# Estimates from a network trained on simulations

| Crystal | Symmetry | Functional | Degree of spin polarization of the current [%] |
|---|---|---|---|
| PtNi2Co | P4/mmm, no. 123 | ML-DFT-r2SCAN | 40 |
| ZnNi12Ta3 | P4/mmm, no. 123 | ML-DFT-r2SCAN | 16 |
| InMnV6 | Pm-3, no. 200 | ML-DFT-r2SCAN | -7 |
| MnSc6Zn2 | Fmmm | ML-DFT-r2SCAN | 9 |
| Cu2Pt3Ni | P4/mmm, no. 123 | ML-DFT-r2SCAN | 34 |
| Cr5S8 | C2/m | ML-DFT-r2SCAN | 100 |
| GaPtCoY2 | Imm2, no. 44 | ML-DFT-r2SCAN | 19 |
| AlCoRh4Fe2 | P4/mmm, no. 123 | ML-DFT-r2SCAN | 81 |
| NiCoY2Se4S5 | R-3m, no. 166 | ML-r²SCAN+rVV10 | 22 |
| Pt2Co7Ba3 | R-3m, no. 166 | ML-DFT-r2SCAN | 33 |
| Mn4Cr8RuAu3 | R3m | ML-DFT-r2SCAN | 23 |
| YCo8Fe4Si3 | R-3m, no. 166 | ML-DFT-r2SCAN | 100 |
| La3CuMn2O9 | P-3m1 | ML-r²SCAN+U | 100 |
| U2NpRb2S6 | C2/m, no. 12 | ML-r²SCAN+rVV10 | 100 |
| Ir3Mo2B5 | Imm2, no. 44 | ML-DFT-r2SCAN | -3 |
| La12Fe2Sb4Se3S3 | C2/m | ML-r²SCAN+rVV10 | -2 |
| La3Mn2Ga9Ir | P-6 | ML-DFT-r2SCAN | 14 |
| Cr7Fe3B8 | Aem2 | ML-DFT-r2SCAN | -13 |
| Pd9Co2Y | P4/mmm, no. 123 | ML-DFT-r2SCAN | 32 |
| Au2Eu3 | R-3, no. 148 | ML-DFT-r2SCAN | -24 |
| Fe4HfAs2 | P42/mnm, no. 136 | ML-DFT-r2SCAN | 25 |
| FeY6As2 | P-62m, no. 189 | ML-r²SCAN+rVV10 | 25 |
| ScRu3Zn9 | C2/m | ML-DFT-r2SCAN | 17 |
| SnCr2Al10 | Cmcm | ML-DFT-r2SCAN | 0 |
| ordered Ba0.5Ca0.5FeO3 | Pmn21, no. 31 | ML-r²SCAN+U | 100 |
| Zn8MnSc3 | R3m, no. 160 | ML-DFT-r2SCAN | -10 |
| Sn2Ge3Sb4Ir6Rh3 | R3m, no. 160 | ML-DFT-r2SCAN | 11 |
| CoTi2Si2 | P4/mbm, no. 127 | ML-DFT-r2SCAN | 16 |
| Y2CuNi9 | Cmmm | ML-DFT-r2SCAN | 14 |
| BeMn2 | I4/mcm, no. 140 | ML-DFT-r2SCAN | 8 |
| RuPtSc2 | Amm2, no. 38 | ML-DFT-r2SCAN | 1 |
| Pt6Ru6Ga4V5Sc | R3m, no. 160 | ML-DFT-r2SCAN | 26 |